crystal & symmetry & theory & vibrational Helmholtz free energy at 298 K [meV per atom] \\
\hline
Sb$_2$Cu$_3$Se$_6$ & R3m & ML-r2SCAN+rVV10 & -47 \\
MgSb & Pbca & ML-r2SCAN+rVV10 & -34 \\
Nb$_2$NiTeSeS$_4$ & Imma & ML-r2SCAN+rVV10 & -3 \\
CsNH$_2$MoO$_3$ & P2$_1$/c & ML-r2SCAN meta-GGA & 89 \\